Machine-learning estimates, not calculations

According to ML-r2SCAN+rVV10, a film of cubic Mo3Si(110) on rhombohedral PdCoO2(0001) has a work per unit area to separate the interface into two free surfaces of 5.27 J m⁻².

According to ML-r2SCAN+rVV10, I-42d MgSiAs2(100) on Cmcm KCuO2(110) has a work per unit area to separate the interface into two free surfaces of 1.75 J m⁻².

According to ML-r2SCAN+rVV10, P6/mmm YSi2(10-10) on P4/mmm MnPt(001) has a work per unit area to separate the interface into two free surfaces of 4.14 J m⁻².

According to ML-r2SCAN+rVV10, a film of cubic Mo3Ga(111) on orthorhombic PtSi(100) has a work per unit area to separate the interface into two free surfaces of 4.54 J m⁻².

At the ML-r2SCAN+rVV10 level, a film of orthorhombic Nb2C(100) on α-B6O(10-11) (remark: this method failed a lab check: work of separation) shows a work per unit area to separate the interface into two free surfaces of 3.65 J m⁻².

According to ML-r2SCAN+rVV10, a film of TaN(10-10) [P-62m] on orthorhombic CuSe2(010) has a work per unit area to separate the interface into two free surfaces of 2.57 J m⁻².

At the ML-r2SCAN+rVV10 level, Cmcm ZrSi2(021) on P6/mmm YGa2(0001) shows a work per unit area to separate the interface into two free surfaces of 2.67 J m⁻².

According to ML-r2SCAN+rVV10, the Os(0001)/Pb-ended tetragonal perovskite-structured PbTiO3(100) interface (remark: this method failed a lab check: a work of adhesion's change between two substrates) has a reversible work per unit area to separate the interface into two free surfaces of 1.07 J m⁻².